Predictions of a model fitted to DFT for real and hypothetical materials:

[ML-r2SCAN+rVV10] LaSiTe3 [P-31m], (2-1-11) surface: ionization energy = 5.36 eV
[ML-HSE06 with spin–orbit coupling] AlSb0.4375As0.5625/gallium antimonide on a (001) InP0.6875Sb0.3125 substrate (remark: this method failed a lab check): conduction band offset ΔEc (positive if lower in AlAs0.5625Sb0.4375) = -0.01 eV
[ML-DFT-r2SCAN] SrLaYHfO6 [P21]: effective mass of holes = 3.8 m0
[ML-DFT-PBEsol] Bi2InRhO6(101) surface [P21/c]: E_surf = 0.96 J/m2
[ML-DFT-r2SCAN] crystalline HfZnC2 on zirconia (remark: a learned potential made the glass; this method failed a lab check): effective work function of the metal on the dielectric = 3.87 eV
[ML-DFT-r2SCAN] C7H6MnN4O2 [P21/c]: r2SCAN electronic dielectric constant = 3.05
[ML-r2SCAN+U] PbTeF6 [P21/c]: incompressibility = 27.5 GPa
[ML-HSE06 with spin–orbit coupling] Ga0.25In0.75As/In0.8125Al0.1875As0.875P0.125 on a (001) In0.75Al0.25As substrate (remark: this method failed a lab check): conduction band offset ΔEc (positive if lower in In0.75Ga0.25As) = 0.28 eV